Estimates for ideal, clean interfaces

| compound | method | remark | work of separation [J/m²] |
|---|---|---|---|
| CaCu5-type YCo5(10-10) on a cubic V3Sb(100) substrate | ML-r2SCAN+rVV10 | - | 4.54 |
| cubic GaAs(110) on a tetragonal CuInSe2(110) substrate | ML-r2SCAN+rVV10 | - | 1.34 |
| body-centered cubic W(111) on a cubic antiperovskite Na3OCl(100) substrate | ML-r2SCAN+rVV10 | this method failed a lab check: work of separation | 2.47 |
| cubic Ar(111) on a wurtzite CuI(10-10) substrate | ML-r2SCAN+rVV10 | - | 0.13 |
| Pm-3m SrZrO3(100) on I4/mmm Ba2ZrO4(001) | ML-r2SCAN+rVV10 | - | 2.62 |
| cubic HfW2(100) on a cubic Laves phase LuIr2(110) substrate | ML-r2SCAN+rVV10 | - | 5.39 |
| monoclinic ScNbO4(010) on a trigonal CdAs2O6(10-10) substrate | ML-r2SCAN+rVV10 | - | 0.95 |
| trigonal Sm2O2Se(01-11) on a cubic CdTe(110) substrate | ML-r2SCAN+rVV10 | - | 0.4 |
| orthorhombic KCuO2(010) on a cubic Rb2O(111) substrate | ML-r2SCAN+rVV10 | - | 0.6 |
| 1T-PtTe2(0001) on a trigonal Ti2O(01-11) substrate | ML-r2SCAN+rVV10 | - | 1.6 |
| RuAl(110)/scheelite-structured CaWO4(112) stack | ML-r2SCAN+rVV10 | this method failed a lab check: a work of adhesion's change between two substrates | 0.76 |
| cubic ZnTe(110) on an orthorhombic CaBr2(110) substrate | ML-r2SCAN+rVV10 | - | 0.26 |
| monoclinic LaTaO4(001) on a cubic LiBr(110) substrate | ML-r2SCAN+rVV10 | - | 0.87 |
| P63/mmc Tc(10-11) on P42/mnm RuO2(110) | ML-r2SCAN+rVV10 | - | 3.57 |
| orthorhombic Ag2GeO3(010) on a trigonal AlPO4(10-10) substrate | ML-r2SCAN+rVV10 | - | 0.72 |
| R-3m KLaTe2(0001) on I41/amd Mg2NF(001) | ML-r2SCAN+rVV10 | - | 0.32 |
| oP10-CrB4(101) on a cubic GaAs(100) substrate | ML-r2SCAN+rVV10 | this method failed a lab check: work of separation | 1.88 |
| C2/c YNbO4(010) on Pnma YF3(101) | ML-r2SCAN+rVV10 | - | 0.76 |
| cubic TbHg(100) on a trigonal La2O3(01-11) substrate | ML-r2SCAN+rVV10 | this method failed a lab check: work of separation | 1.52 |
| NaCl-type PaN(100) on a cubic SiC2N4(100) substrate | ML-r2SCAN+rVV10 | this method failed a lab check: work of separation | 2.44 |
| tetragonal PdHg(110) on a monoclinic XeF3(10-1) substrate | ML-r2SCAN+rVV10 | this method failed a lab check: work of separation | 1.12 |
| I-42m Cu2ZnSiTe4(110) on Pnma BaCeO3(010) | ML-r2SCAN+rVV10 | - | 0.7 |
| Cu(111)/Si3N4(10−10) (α-silicon nitride type) stack | ML-r2SCAN+rVV10 | this method failed its lab check | 2.09 |
| tetragonal InGaAs2(001) [zincblende (100)] on a tetragonal ThOSe(001) substrate | ML-r2SCAN+rVV10 | - | 0.74 |